# Approximate values from a learned model for possibly hypothetical materials

Crystal	Symmetry	Functional	Shear modulus G [GPa]
AlSi3NiGeW3	I4/mmm	ML-r²SCAN+rVV10	149
Sc8CaSiS10	P1	ML-r2SCAN	55
Nb2HfCaO8	I-4	ML-r2SCAN	45.4
Nb7BiLi26O32	P1	ML-r2SCAN	59
AgCu3Ga2Zn2S8	P1	ML-r²SCAN+rVV10	26.4
Zn12Pt3Sb	Im-3m	ML-r2SCAN	38.0
TaTi3C4	I4/mmm	ML-r2SCAN	218
Pt5AlTi4	P4/mmm	ML-r2SCAN	98
CdCuAgSiS4	I-4	ML-r2SCAN	23.0
Ca12Se5S5O2	C2	ML-r²SCAN+rVV10	40.8
Y2Ge3	Fmmm	ML-r2SCAN	44.3
Rh9Fe4Nb2Mn6O28	P-1	ML-r²SCAN+U	58